At the ML-r²SCAN+rVV10 level, monoclinic Cs₂Rb₃Mg₁₀Be₁₀As₁₅ [P2₁/m, monoclinic] shows an electron effective mass of 0.54 mₑ. At the ML-DFT (r2SCAN) level, the (100) surface of Cs3Al3OSe4V [P-1] shows an IP of 2.54 eV. At the ML-DFT (r2SCAN) level, the (001) surface of orthorhombic K₃Na₃Ca₂Sr₄Ir₁₈Ge₁₈ [Cmm2, orthorhombic] shows a surface formation energy of 0.19 J/m^2. At the ML-hybrid DFT (HSE06) level, triclinic Na₂AgSnCl₈ [P1̄, triclinic] shows a predicted bandgap energy of 1.75 eV.